Machine-learning estimates, not calculations

We ran ML-predicted r²SCAN+rVV10 on MoO2(100) [P4_2/mnm] with a ScNi2(111) [Fd-3m] overlayer and found that its work of separation is 3.09 J/m².
When Pnma BaBr2(001) on R-3c GaF3(0001) is calculated with ML-predicted r²SCAN+rVV10, the work of separation is 0.89 J/m².
When P43212 Cu2S(101) on I-42d MgGeP2(001) is calculated with ML-predicted r²SCAN+rVV10, the work of separation is 0.92 J/m².
When LaYO3(001) [Pnma] with a BaBiO3(010) [C2/m] overlayer is calculated with ML-predicted r²SCAN+rVV10, the work of separation is 1.79 J/m².